crystal & method & remark & work per unit area to separate the interface into two free surfaces [J/m2] \\
\hline
Pnma dicobalt silicide (001)/Cmc2$_{1}$ Ge$_{2}$ON$_{2}$ (110) junction & ML-r2SCAN+rVV10 & this method failed a lab check & 2.3 \\
Fm$\bar{3}$m sodium fluoride (100)/P4$_{1}$2$_{1}$2 tellurium dioxide (110) junction & ML-r2SCAN+rVV10 & this method failed a lab check & 0.3 \\
Pm-3m TmIn3(110) on C2/c SrAl4O7(001) & ML-r2SCAN+rVV10 & this method failed a lab check & 1.5 \\
Cmc2$_{1}$ strontium bismuth tantalate (100)/P$\bar{3}$m1 titanium ditelluride (0001) junction, fit 2 & ML-r2SCAN+rVV10 & this method failed a lab check & 0.3 \\
Fm$\bar{3}$m nickel disilicide (111)/P4$_{2}$/mnm titanium dioxide (101) junction & ML-r2SCAN+rVV10 & this method failed a lab check & 1.3 \\
Fm$\bar{3}$m zirconium nitride (100)/Cmc2$_{1}$ strontium bismuth tantalate (100) junction, fit 2 & ML-r2SCAN+rVV10 & this method failed a lab check & 2.5 \\
Pmmn Cu$_{3}$Sn (001)/Immm Rb$_{2}$PtS$_{2}$ (011) junction & ML-r2SCAN+rVV10 & this method failed a lab check & 0.5 \\
I4/mmm Ca$_{4}$P$_{2}$O (001)/P4$_{2}$/mnm magnesium tantalate (100) junction & ML-r2SCAN+rVV10 & this method failed a lab check & 0.9 \\